Estimates for ideal, clean interfaces

* CuAu(101)–N-ended Ti3AlN(001) interface: ML-estimated r²SCAN+rVV10 (remark: this method has passed no lab check, and failed one on pairs that react) interface separation energy 2.5 J/m²
* Cmcm KCuO2(010) on C2/c CaAl4O7(100): ML-estimated r²SCAN+rVV10 work of separation per unit area 1 J/m²
* P63/mmc Co(10-10)/R-3m BaNiF6(11-20) stack: ML-estimated r²SCAN+rVV10 (remark: this method failed a lab check: work of separation) work of separation per unit area 1.8 J/m²
* Cmc21 Sr2Nb2O7(010)/Fm-3m LuN(100) stack: ML-estimated r²SCAN+rVV10 work of separation per unit area 1 J/m²